These calculated values have been blurred a little, so none is exact

hexagonal gallium nitride, Mn-Zn pair (Mn_Ga–Zn_Ga) | approximate HSE06 | binding energy (neutral pair from neutral constituents, > 0 is attractive): 1.01 eV
HfZrO₄ (HZO) (Pc), F-Si pair (F_O–Si_Hf), modeled as an ordered alloy | approximate HSE06 (remark: some electrons of F_O–Si_Hf(-5) may be the host's own; F_O–Si_Hf(-5) may not be converged; some electrons of Si_Hf(-2) may be the host's own) | binding energy ((F_O–Si_Hf)⁵⁻ formed from F_O¹⁻ + Si_Hf²⁻ + 2 e⁻, > 0 is attractive): 1.32 eV
low quartz (silica), Ge-K pair (Ge_Si–Kᵢ) | approximate HSE06 (remark: the host may rearrange around Ge_Si–K_i(-1); the host may rearrange around K_i(-1)) | binding energy (Fermi energy at the conduction band edge, > 0 is attractive): 2.44 eV
m-hafnium oxide, Y-vacancy pair (Y_Hf–V_O) | approximate HSE06 | binding energy ((Y_Hf–V_O)⁰ formed from Y_Hf¹⁻ + V_O¹⁺, > 0 is attractive): 0.6 eV
monoclinic zirconia (P2₁/c), Hf-Nb pair (Hf_Zr–Nb_Zr) | approximate HSE06 | binding energy (neutral pair from neutral constituents, > 0 is attractive): 0.03 eV
4H-SiC (P63mc), Mg on Si's site next to P on C's site | approximate HSE06 | binding energy ((Mg_Si–P_C)⁰ formed from Mg_Si¹⁻ + P_C¹⁺, > 0 is attractive): 0.91 eV
hafnon (hafnium silicate), Si-Y pair (Si_Hf–Y_Hf) | approximate HSE06 | binding energy ((Si_Hf–Y_Hf)⁰ formed from Si_Hf¹⁺ + Y_Hf¹⁻, > 0 is attractive): 0.96 eV
zinc blende indium phosphide, Be-P pair (Be_In–P_In) | approximate HSE06 | binding energy ((Be_In–P_In)⁰ formed from Be_In¹⁻ + P_In¹⁺, > 0 is attractive): 0.52 eV
hexagonal lanthanum oxide (P-3m1), F-vacancy pair (F_O–V_La) | approximate HSE06 (remark: the host may rearrange around F_O–v_La(0); F_O–v_La can rearrange into a lower defect; a level of F_O(0) may be missing; the host may rearrange around v_La(0)) | binding energy (neutral pair from neutral constituents, > 0 is attractive): 4.15 eV
zinc blende SiGe, germanium–silicon divacancy (V_Ge–V_Si), modeled as an ordered alloy | approximate HSE06 (remark: v_Ge–v_Si can rearrange into a lower defect; v_Ge(-1) can rearrange into a lower defect) | binding energy (Fermi energy at mid-gap, > 0 is attractive): 1.77 eV
beta-gallium oxide (C2/m), Sn-Sn pair (Sn_Ga–Sn_Ga) | approximate HSE06 | binding energy (neutral pair from neutral constituents, > 0 is attractive): -0.45 eV
c-boron nitride, C-vacancy pair (C_N–V_N) | approximate HSE06 (remark: C_N–v_N can rearrange into a lower defect; v_N can rearrange into a lower defect) | binding energy ((C_N–V_N)²⁻ formed from C_N¹⁻ + V_N¹⁻, > 0 is attractive): -0.56 eV